Rough figures, taken from calculations and perturbed at random

HfO2 in Pca21, N_O-V_O pair with charge -1, polar orthorhombic | approximate HSE06 (remark: The program warned of excitonic_instability at the lowest form or on the highest hop, so an electronic state may not be the lowest; At the highest saddle the closed shell isn't the lowest electronic state; If the spin changes on the way, to 2 unpaired electrons, the barrier in HSE06 could be as low as 3.03 eV) | long-range migration barrier (along [0 0 1]) 2.81 eV
AlAs, +2 state of Zn(i), zinc-blende | approximate r2SCAN | migration barrier (in all three dimensions) 0.52 eV
fcc Cu, Ga(Cu) diffusing via V(Cu) | approximate r2SCAN | hopping barrier for long-range diffusion (in all three dimensions) 1.24 eV
Ge in Fd-3m, migration of interstitial carbon, diamond-cubic, charge 0, unpaired electrons: 2 | approximate r2SCAN | long-range migration barrier (in all three dimensions) 0.41 eV